Surrogate-model predictions

According to surrogate r2SCAN, beryllium diffusing interstitially in rhombohedral LiTaO3 (q = +2) has a migration barrier of 1.03 eV.
According to estimated r2SCAN, vacancy-assisted diffusion of substitutional sulfur on rhodium sites in fcc Rh has a migration barrier of 1.2 eV.
According to surrogate HSE06, tin diffusing interstitially in rhombohedral YOF (q = +2) has a migration barrier of 1.71 eV.
At the estimated r2SCAN level, carbon diffusing interstitially in rutile GeO2 (q = +2) shows a migration barrier of 1.58 eV.
At the ML-estimated r2SCAN level, cadmium diffusing interstitially in monoclinic ZrO2 (q = +2) shows a migration barrier of 2.4 eV.
According to ML-predicted r2SCAN, antimony diffusing interstitially in diamond-cubic C (q = +3) has a migration barrier of 5.77 eV.
At the surrogate HSE06 level, vacancy-assisted diffusion of substitutional sulfur on nitrogen sites in wurtzite AlN (q = -2) shows a migration barrier of 5.07 eV.
At the ML-predicted HSE06 level, argon diffusing interstitially in zircon-type HfSiO4 (q = 0) shows a migration barrier of 0.16 eV.
At the estimated HSE06 level, chlorine diffusing interstitially in bixbyite Y2O3 (q = -1) shows a migration barrier of 1.55 eV.
According to ML-HSE06, Ba migration by the interstitial mechanism in Al2O3 (space group R-3c) (corundum, charge +2) has a migration barrier of 3.29 eV.
According to estimated HSE06, tungsten diffusing interstitially in tetragonal SnO (q = +2) has a migration barrier of 1.45 eV.
According to estimated HSE06, iron diffusing interstitially in zinc blende ZnTe (q = +3) has a migration barrier of 0.83 eV.
According to ML-estimated r2SCAN, tantalum diffusing interstitially in orthorhombic YF3 (q = +3) has a migration barrier of 1.92 eV.
At the estimated r2SCAN level, Mo migration by the interstitial mechanism in SnO2 (space group P42/mnm) (rutile, charge +4) shows a migration barrier of 1.41 eV.
At the ML-r2SCAN level, vacancy-assisted diffusion of substitutional iron on indium sites in bixbyite In2O3 (q = -4) shows a migration barrier of 1.86 eV.
According to surrogate HSE06, vacancy-assisted diffusion of substitutional selenium on oxygen sites in bixbyite Sc2O3 (q = 0) has a migration barrier of 3.25 eV.